Output of a DFT surrogate for known or invented materials

ML-r2SCAN + spin-orbit coupling run on rubidium silver sulfide (Rb3AgS) (space group Pm-3m, #221) finished: conduction spin splitting = 0.0 meV
ML-r2SCAN + spin-orbit coupling run on Zn(OH)Cl (space group Pnma, #62) finished: conduction spin splitting = 0.0 meV
ML-r2SCAN + spin-orbit coupling run on Ca2(SO4)(OH)2 (space group C2/c, #15) finished: conduction spin splitting = 0.0 meV
ML-r2SCAN + spin-orbit coupling run on BiSnS2Cl (space group C2/m, #12) finished: conduction spin splitting = 0.0 meV